Surrogate-model predictions

SrTiO3 (space group I4/mcm), P migration by the interstitial mechanism, tetragonal, charge +3 by ML-predicted r2SCAN => diffusion barrier 1.07 eV
InGaZnO4 (space group P2/m), Fe-on-In substitution directly beside the Na_Ga substitutional defect, an ordered alloy by ML-HSE06 => binding energy for Fe_In(0) + Na_Ga(-2) → Fe_In–Na_Ga(-2) 0.13 eV
HfO2 (space group Pca21), Hf-site Fe with an adjacent Hf vacancy in the 0 charge state, polar orthorhombic by ML-HSE06 => migration barrier 2.74 eV
β-Ga2O3, I on O's site next to Li on Ga's site by ML-predicted HSE06 (remark: shallow levels aren't counted) => +3/+1 level below the conduction band minimum 2.98 eV
4H-SiC (space group P63mc), B on C's site next to interstitial N by ML-estimated HSE06 (remark: shallow levels aren't counted) => ε(+3/+2) referenced to the valence band edge 0.16 eV
Al2O3, As interstitial in the +3 charge state, θ-phase by ML-predicted HSE06 => energy barrier for diffusion (excluding formation) 1.43 eV
α-quartz SiO2 (space group P3221), nearest-neighbor pair of a vacancy on the O site and Zn at a Si site by ML-estimated HSE06 => equilibrium binding energy at mid-gap 2.29 eV
zinc-blende ZnS, nearest-neighbor pair of Mg at a Zn site and Fe on the Zn site by ML-predicted HSE06 (remark: shallow levels aren't counted) => 0/-1 thermodynamic level (from VBM) 3.34 eV
bixbyite In2O3 (space group Ia-3), single S atom replacing O and one Mn atom in an interstitial position on neighbouring sites by surrogate HSE06 (remark: shallow levels aren't counted) => E_C − ε(+5/+3) 1.78 eV
Hf0.5Zr0.5O2 in hafnia's polar orthorhombic form, with Hf and Zr in alternate (001) planes, complex of a vacant Hf site and a Na atom at an interstitial site by ML-HSE06 => neutral complex dissociation energy 5.71 eV
cuprite Cu2O, P occupying one Cu site paired with one F atom in place of a host O atom at nearest-neighbour distance by ML-estimated HSE06 => charge-neutral pair binding energy 1.31 eV
ZrO2 (space group P42/nmc), C hopping via vacancies, tetragonal, on Zr's site, paired with a vacancy of Zr, charge -4 by ML-predicted HSE06 => migration enthalpy 3.03 eV
rhombohedral LaAlO3, Ca_La-Cu_Al complex by ML-estimated HSE06 => fixed-charge binding energy (q = -1) 0.2 eV
zinc-blende GaP, F at an interstitial site directly beside As occupying one Ga site by surrogate HSE06 (remark: shallow levels aren't counted) => +1/0 ionization level above the VBM 1.25 eV
silicon, Zn on Si's site next to interstitial Fe by ML-estimated HSE06 => binding energy for Zn_Si(-1) + Fe_i(+1) → Zn_Si–Fe_i(0) 1.3 eV
LiTaO3 (space group R3c), +1 state of Au in interstitial configuration, rhombohedral by surrogate r2SCAN => rate-limiting migration barrier 1.43 eV